{"compound": "CIrO4", "space_group": "I41md", "system": "neutral C vacancy, C-rich", "method": "ML-r2SCAN", "total moment difference (final − initial) [μ_B]": -0.41}
{"compound": "SrCrN₃", "space_group": "P2₁/m", "system": "neutral missing Cr atom (v_Cr), Cr-rich", "method": "ML-r2SCAN", "total moment difference (final − initial) [μ_B]": 0.07}
{"compound": "AcScO₃", "space_group": "Ibca", "system": "neutral missing Sc atom (v_Sc), Sc-rich", "method": "ML-r2SCAN", "total moment difference (final − initial) [μ_B]": 0.97}
{"compound": "CuCoTe₂", "space_group": "R-3m", "system": "neutral missing Co atom (v_Co), Co-rich", "method": "ML-r2SCAN", "total moment difference (final − initial) [μ_B]": 0.01}
{"compound": "Ga2Fe8Pt", "space_group": "C2/m", "system": "neutral Pt vacancy, Pt-rich", "method": "ML-r2SCAN", "total moment difference (final − initial) [μ_B]": -0.20}
{"compound": "Mg3Zr2TiO9", "space_group": "I-4m2", "system": "neutral O vacancy, O-rich", "method": "ML-r²SCAN+rVV10", "total moment difference (final − initial) [μ_B]": 0.01}
{"compound": "SrCo₇O₁₂", "space_group": "Im-3", "system": "neutral missing Sr atom (v_Sr), Sr-rich", "method": "ML-r²SCAN+U", "total moment difference (final − initial) [μ_B]": -0.33}
{"compound": "Pd2Si", "space_group": "P-62m", "system": "neutral Pd vacancy, Pd-rich", "method": "ML-r2SCAN", "total moment difference (final − initial) [μ_B]": 0.00}
{"compound": "Ni₂Zn₃Ge", "space_group": "Fd-3m", "system": "neutral missing Ni atom (v_Ni), Ni-rich", "method": "ML-r2SCAN", "total moment difference (final − initial) [μ_B]": 0.00}
{"compound": "MgCo₂", "space_group": "P6₃/mmc", "system": "neutral missing Co atom (v_Co), Co-rich", "method": "ML-r2SCAN", "total moment difference (final − initial) [μ_B]": -1.53}
{"compound": "Ca₅Bi₃", "space_group": "Pnma", "system": "neutral missing Ca atom (v_Ca), Ca-rich", "method": "ML-r2SCAN", "total moment difference (final − initial) [μ_B]": -1.12}
{"compound": "HfSiO4", "space_group": "Cmmm", "system": "neutral Si vacancy, Si-rich", "method": "ML-r2SCAN", "total moment difference (final − initial) [μ_B]": 0.50}
{"compound": "SrCa2Pd2Ag7", "space_group": "R-3m", "system": "neutral Sr vacancy, Sr-rich", "method": "ML-r2SCAN", "total moment difference (final − initial) [μ_B]": 0.00}
{"compound": "Al", "system": "neutral vacancy (v_Al), Al-rich", "method": "ML-r2SCAN", "total moment difference (final − initial) [μ_B]": -0.01}
{"compound": "Al4Fe9B8", "space_group": "Ama2", "system": "neutral B vacancy, B-rich", "method": "ML-r2SCAN", "total moment difference (final − initial) [μ_B]": 0.16}
{"compound": "Th₈Tc₃O₄S", "space_group": "R-3m", "system": "neutral missing S atom (v_S), S-rich", "method": "ML-r²SCAN+rVV10", "total moment difference (final − initial) [μ_B]": 0.00}